Neural-network predictions for possibly hypothetical materials (not simulated directly)

[ML-r²SCAN] orthorhombic MnSn2NbO8 (manganese tin niobium oxide) in Cmmm, (001) face: ionization energy = 6.02 eV
[ML-r²SCAN] orthorhombic CaBe(CO3)2 in C222_1: hole effective mass = 3.9 m_0